Machine-learning estimates, not calculations

compound	space group	system	functional	remark	result
CuAu-type InGaAs2	-	germanium atom occupying an indium site next to a V_As vacancy, an ordered alloy	ML-predicted HSE06	shallow levels aren't counted	+2/0 transition level relative to the CBM (downward) 0.14 eV
HfZrO4	Pc	1NN complex of the O interstitial with one Fe atom in place of a host Zr atom, an ordered alloy	ML-predicted HSE06	shallow levels aren't counted	transition level below conduction band (+2/+1) 4.64 eV